Q: What does ML-hybrid DFT (HSE06) give for a-Si$_{0.64}$Ti$_{0.26}$Y$_{0.1}$O$_{1.418}$N$_{0.355}$ (remark: a learned potential made the glass)?
A: The predicted gap with tail states is 3.41 eV.

Task: estimate the ML-hybrid DFT (HSE06) result for BeGaAgPt4S7 (P-4m2).
Answer: predicted band gap 1.53 eV

Q: What does ML-r²SCAN+rVV10 with HSE06 band edges give for the W(111) (Im$\bar{3}$m)/trigonal TiS$_{2}$(0001) interface (remark: this method failed a lab check)?
A: The electron barrier is 0.22 eV.

Q: What does ML-HSE06 with spin–orbit coupling give for Cd$_{0.625}$Zn$_{0.375}$Se/Cd$_{0.5}$Zn$_{0.5}$S, pseudomorphic on Zn$_{0.875}$Cd$_{0.125}$Se(001) (remark: this method failed a lab check)?
A: The hole barrier from the first layer into the second is 0.68 eV.

Task: estimate the ML-DFT (r2SCAN) result for the (021) surface of LiAlHO (Cm).
Answer: work function 3.22 eV

Q: What does ML-r²SCAN+rVV10 with HSE06 band edges give for the tetragonal IrO$_{2}$(100)/cubic ZnS(100) interface (remark: this method failed a lab check)?
A: The electron barrier is 2.19 eV.

Task: estimate the ML-DFT (r2SCAN) result for Cs$_{2}$AuBrF$_{8}$ (Immm).
Answer: hole mass 10.5 m_e

Task: estimate the ML-DFT (r2SCAN) result for Cs5K5YScS8 (P1) (at 300 K).
Answer: isotopically pure lattice thermal conductivity 0.44 W/(m K)

Task: estimate the ML-hybrid DFT (HSE06) result for amorphous 60.1BaO·25.2Ga$_{2}$O$_{3}$·14.7Y$_{2}$O$_{3}$ (remark: a learned potential made the glass).
Answer: predicted gap with tail states 4.37 eV

Q: What does ML-r²SCAN with HSE06 band edges give for a Li atom occupying a Mg lattice site (LiMg) in Na$_{2}$MgSi$_{5}$O$_{12}$ pyroxene (remark: further charges may be stable)?
A: The transition level above valence band (0/-1) is 1.85 eV.

Q: What does ML-DFT (r2SCAN) give for Na$_{2}$LaBiOsO$_{6}$ (P2$_{1}$/m)?
A: The predicted band gap is 0.42 eV.

Q: What does ML-DFT (r2SCAN) give for a-Al$_{0.67}$Si$_{0.18}$Sr$_{0.15}$O$_{1.046}$N$_{0.313}$ (remark: a learned potential made the glass)?
A: The static dielectric constant is 9.1.

Q: What does ML-HSE06 with spin–orbit coupling give for InP/ZnSe$_{0.8125}$S$_{0.1875}$, pseudomorphic on GaAs(001) (remark: this method failed a lab check)?
A: The electron barrier from the first layer into the second is 0.35 eV.

Task: estimate the ML-hybrid DFT (HSE06) result for Bi$_{2}$BaTe$_{4}$ (C2/m).
Answer: electronic permittivity 12.2

Q: What does ML-r²SCAN with hybrid band edges give for amorphous Ba$_{0.7}$La$_{0.3}$O$_{1.15}$ on InP (remark: a learned potential made the glass; this method failed a lab check)?
A: The electron barrier is 1.78 eV.

Q: What does ML-hybrid DFT (HSE06) give for MnVIrS$_{4}$ (Pmn2$_{1}$)?
A: The predicted band gap is 0.88 eV.

Q: What does ML-r²SCAN+rVV10 give for cubic Pt(100)/rhombohedral InF$_{3}$(11$\bar{2}$0) (remark: this method failed a lab check)?
A: The work of separation is 0.93 J/m².

Task: estimate the ML-RPBE result for ScTiCu$_{4}$GaAl(102) surface (P4/mmm).
Answer: adsorption energy of N by RPBE -1.77 eV

Task: estimate the ML model of a learned potential result for a-Ga$_{19}$As$_{19}$Te$_{42}$S$_{20}$.
Answer: density 4.80 g/cm³

Q: What does ML-r²SCAN+rVV10 with HSE06 band edges give for the single-layer ZrS$_{2}$/TiS$_{2}$ interface (remark: this method failed a lab check)?
A: The electron barrier is 0.86 eV.

Task: estimate the ML model of a dielectric-dependent hybrid with spin–orbit coupling result for β-Ga$_{0.75}$Al$_{1.25}$O$_{3}$/β-Ga$_{1.5}$In$_{0.5}$O$_{3}$, pseudomorphic on β-Al$_{0.5}$In$_{0.25}$Ga$_{1.25}$O$_{3}$($\bar{2}$01) (remark: this method failed a lab check).
Answer: electron barrier from the first layer into the second -1.16 eV

Task: estimate the ML-DFT (r2SCAN) result for Hf$_{2}$Cu$_{3}$(103) surface (I$\bar{4}$2d).
Answer: work function 3.95 eV

Q: What does ML-DFT (r2SCAN) give for Tl solute in Ag at 800 K?
A: The free energy of segregation to grain boundaries is -0.23 eV.

Q: What does ML-DFT (r2SCAN) give for crystalline NiN on amorphous Al$_{2}$O$_{3}$, with 4.5 interfacial O atoms per nm² (remark: a learned potential made the glass; this method failed a lab check)?
A: The effective work function is 5.44 eV.